Compound	Symmetry	Functional	Remark	Result
Sn2AsO5	Cc, No. 9	ML-r²SCAN+U+rVV10	-	V/N 14.7 Å3/atom
Zn4Te2SeS	I-42m	ML-r²SCAN+rVV10 and r²SCAN	-	effective mass of the hole polaron 0.45 m₀
CdC5OBrH5Cl2	C2/c, No. 15	ML-r²SCAN+rVV10 shifted to the HSE06 gap	-	theoretical maximum power conversion efficiency of a 0.5 μm thick solar cell from direct absorption 0.0 %
C10H8CoN2O6V2	P-1, No. 2	ML-r²SCAN+rVV10 shifted to the HSE06 gap	-	theoretical maximum power conversion efficiency of a 0.5 μm thick solar cell from direct absorption 3.3 %
CdCuSe2	P212121, No. 19	ML-r2SCAN	-	combined IR intensity of all vibrational modes 496 km/mol
Ca2PAt	R-3m, No. 166	ML-r²SCAN+rVV10	-	estimated band gap including spin-orbit coupling 1.64 eV
Tl2ThBr6	P21/c	ML-r²SCAN+rVV10 shifted to the HSE06 gap	-	refractive index at a wavelength of 589 nm 2.08
Ba3CaTi2O8	P-3, No. 147	ML-r²SCAN + SOC	-	conduction-band spin-splitting coefficient α 0.0000 eV Å
Mo6O13	C2	ML-HSE06	-	ferromagnetic stabilization energy relative to the lowest competing magnetic order -11 meV per magnetic atom
amorphous Ge47S27As26	-	ML-r²SCAN+rVV10	a learned potential made the glass	average bond length 2.417 Å
Li2MnF6	P-31m, No. 162	ML-r²SCAN and HSE06	-	position of the strongest infrared absorption band 524 cm^-1
ordered Hf0.5Zr0.5O2	I41md, No. 109	ML-PBE0, of the electrons alone, at long wavelengths	-	real part of the refractive index 2.06